ML-r2SCAN+rVV10 with HSE06 band edges gives the WS$_{2}$(0001) [P6$_{3}$/mmc]/Sm$_{2}$O$_{2}$S(0001) [P$\bar{3}$m1] interface (remark: 4f levels left out) a band offset VBM(WS$_{2}$) − VBM(Sm$_{2}$O$_{2}$S) of 0.50 eV.
ML-r²SCAN gives the interface between ZnPt and a-ZrO$_{2}$ (remark: a learned potential made the glass; this method failed a lab check) an effective gate work function φ$_{m}$,eff of 4.31 eV.
an ML model of a dielectric-dependent hybrid+SOC predicts that β-Al0.75Ga1.25O3/β-Al0.5In0.25Ga1.25O3 on β-AlIn0.5Ga0.5O3(−201) (remark: this method failed a lab check) has a band offset VBM(β-Al$_{0.75}$Ga$_{1.25}$O$_{3}$) − VBM(β-Al$_{0.5}$In$_{0.25}$Ga$_{1.25}$O$_{3}$) of -0.20 eV.
ML-r²SCAN predicts that trigonal KCdAlP$_{2}$ (space group P3m1) (temperature: 300) has a lattice contribution to the thermal conductivity at room temperature (directional average, single isotope per element, r2SCAN + BTE) of 3.8 W m-1 K-1.